Properties predicted by machine learning:

[ML-r2SCAN+U shifted to the HSE06 gap] Na3Cr3TiO8 (R-3m, No. 166): Δn(λ → ∞) = 0.205
[ML-r2SCAN shifted to the HSE06 gap] Sr3Ca3Cr2N8 (P212121, No. 19): Δn(λ → ∞) = 0.034
[ML-r2SCAN shifted to the HSE06 gap] BaHoGe4N7 (P63mc, No. 186): Δn(λ → ∞) = 0.0120
[ML-r2SCAN shifted to the HSE06 gap with spin–orbit coupling] RbKAuSb (Pmmn): Δn(λ → ∞) = 0.77
[ML-r2SCAN+U shifted to the HSE06 gap] TiTaNiO6 (P-31c, No. 163): Δn(λ → ∞) = 0.37
[ML-r2SCAN+rVV10 shifted to the HSE06 gap] In6AlAs7 (Pmm2, No. 25): Δn(λ → ∞) = 0.0082
[ML-r2SCAN shifted to the HSE06 gap] Li2La3Y3Ge2Se14 (P-1, No. 2): Δn(λ → ∞) = 0.041
[ML-r2SCAN shifted to the HSE06 gap] BaH2C4O4 (C2/c, No. 15): Δn(λ → ∞) = 0.216
[ML-r2SCAN shifted to the HSE06 gap with spin–orbit coupling] KHgIrF6 (P312): Δn(λ → ∞) = 0.40
[ML-r2SCAN shifted to the HSE06 gap] yttrium selenide fluoride (YSeF) (R3m, No. 160): Δn(λ → ∞) = 0.094
[ML-r2SCAN shifted to the HSE06 gap] Nd(OH)2I (Pmmm, No. 47): Δn(λ → ∞) = 0.066
[ML-r2SCAN shifted to the HSE06 gap] Cs2RbKV2O7 (C2/m, No. 12): Δn(λ → ∞) = 0.091
[ML-r2SCAN shifted to the HSE06 gap] SrLa2HfN4 (Cmcm): Δn(λ → ∞) = 0.070
[ML-r2SCAN+rVV10 shifted to the HSE06 gap] C9H13Cl3N2S (P-1, No. 2): Δn(λ → ∞) = 0.30
[ML-r2SCAN+rVV10 shifted to the HSE06 gap] C8H12N2NiO4S (Pmc21): Δn(λ → ∞) = 0.076
[ML-r2SCAN+rVV10 shifted to the HSE06 gap] C15H14N2O2 (P-1, No. 2): Δn(λ → ∞) = 0.44